Calculated results with some random noise added

formula & symmetry & system & theory & remark & result \\
\hline
HfZrO4 & Pc & one N atom in place of a host O atom with Ga at a site normally held by Hf as its nearest neighbour, an ordered alloy & approximate HSE06 & - & +2/+1 ionization level above the VBM 2.58 eV \\
4H-SiC & - & single Si atom replacing C paired with the C interstitial at nearest-neighbour distance & approximate HSE06 & Si_C–C_i(+4) has rearranged away from the named sites; Si_C–C_i(+4) may not be converged; Si_C–C_i(+2) has rearranged away from the named sites & +4/+2 charge-state transition energy above the VBM 1.79 eV \\